Surrogate-model predictions

Formula	Space group	Case	Functional	Result
beta-Ga2O3	-	complex of oxygen at a gallium site and titanium on the gallium site	ML-HSE06	stabilization energy of the pair in O_Ga(-2) + Ti_Ga(0) → O_Ga–Ti_Ga(-2) 1.1 eV
diamond	-	Au on the C sublattice immediately neighbouring one Cr atom in an interstitial position	ML-estimated HSE06	neutral complex dissociation energy 6.75 eV
monoclinic ZrO2	P21/c	nearest-neighbor pair of Ta in place of one Zr atom and Ta in place of one Zr atom	surrogate HSE06	binding energy (positive if they attract) (Ta_Zr(0) + Ta_Zr(+1) → Ta_Zr–Ta_Zr(+1)) 0.11 eV
zinc-blende ZnSe	F-43m	first-neighbour pair formed by the Cl interstitial and the Ag-on-Zn substitution	ML-estimated HSE06	charge-neutral pair binding energy 0.92 eV
hexagonal GaN	-	nearest-neighbor pair of a Te_N substitution and a lithium atom occupying a gallium site	ML-HSE06	binding energy (positive if they attract) (Li_Ga(0) + Te_N(+2) → Li_Ga–Te_N(+2)) 3.69 eV
c-Si	-	vacancy left by a missing Si atom directly beside Ag at a site normally held by Si	estimated HSE06	neutral binding energy 3.02 eV
alpha-SnO	-	substitutional F on the O site and Te at a site normally held by O side by side	ML-estimated HSE06	binding energy (positive if they attract) (F_O(+1) + Te_O(0) → F_O–Te_O(+1)) 0.2 eV
ferroelectric orthorhombic HfO2	-	Si at a site normally held by Hf paired with Sc substituting for Hf at nearest-neighbour distance	surrogate HSE06	charge-neutral pair binding energy 0.62 eV
2H-WS2	-	complex of C substituting for S and interstitial Co	estimated HSE06	binding energy associated with C_S(-1) + Co_i(0) → C_S–Co_i(-1) 1.54 eV
diamond-cubic Ge	Fd-3m	interstitial C next to interstitial Cu	ML-estimated HSE06	energy lowering upon pairing, C_i(-1) + Cu_i(+1) + e⁻ → C_i–Cu_i(-1) 1.02 eV
zinc-blende GaSb	F-43m	nearest-neighbor pair of a Mn_i interstitial and a Se_Sb substitution	ML-HSE06	binding energy with the Fermi level at the valence band's top -0.16 eV
h-BN	P63/mmc	substitutional Sn on the B site adjacent to C at a site normally held by N	surrogate HSE06	binding energy (positive if they attract) (Fermi level at the conduction band's bottom) -0.37 eV
molybdenite (MoS2)	P63/mmc	Al_Mo-In_Mo complex	surrogate HSE06	stabilization energy of the pair in Al_Mo(-1) + In_Mo(-1) → Al_Mo–In_Mo(-2) -0.16 eV
Hf0.5Zr0.5O2 in hafnia's polar orthorhombic form, with Hf and Zr in alternate (001) planes	-	Sr_Hf-Ti_Hf pair	ML-predicted HSE06	fixed-charge binding energy for Sr_Hf(-2) + Ti_Hf(0) → Sr_Hf–Ti_Hf(-2) 0.35 eV
crystalline InGaZnO4, with Ga and Zn ordered in rows	-	As_O substitutional defect and I substituting for O side by side	ML-HSE06	neutral complex dissociation energy 1.47 eV
4H-SiC	-	1NN complex of an extra O atom between lattice sites with the K interstitial	surrogate HSE06	binding energy for K_i(+1) + O_i(-2) → K_i–O_i(-1) 1.49 eV
alpha-Al2O3	R-3c	P on Al's site next to interstitial Co	ML-HSE06	Fermi-level-dependent binding energy at the conduction band's bottom 2.08 eV
cubic In2O3	-	1NN complex of substitutional La on the In site with a vacant O site	ML-predicted HSE06	binding energy (positive if they attract) (between neutral defects) 0.01 eV
zinc-blende GaAs	-	Mg substituting for Ga next to a single C atom replacing Ga	surrogate HSE06	binding energy (positive if they attract) (between neutral defects) 1.79 eV
bulk 2H-WSe2	-	complex of a niobium atom occupying a tungsten site and niobium substituting for tungsten	ML-estimated HSE06	binding energy with the Fermi level at the valence band's top -0.16 eV
hafnon, HfSiO4	-	C on Hf's site next to La on Si's site	ML-estimated HSE06	Fermi-level-dependent binding energy at the valence band's top 1.27 eV
wurtzite AlN	P63mc	Ca_Al substitution beside a C_Al substitution	surrogate HSE06	binding energy (positive if they attract) (C_Al(+1) + Ca_Al(-1) → C_Al–Ca_Al(0)) 1.19 eV
cubic GaP	-	Ca on the Ga sublattice and Fe substituting for Ga side by side	ML-estimated HSE06	binding energy (positive if they attract) (between neutral defects) 0.33 eV
rhombohedral LaAlO3	R-3c	Zr occupying one La site and a vacancy on the O sublattice on neighbouring sites	surrogate HSE06	binding energy (positive if they attract) (Fermi level at the valence band's top) 0.18 eV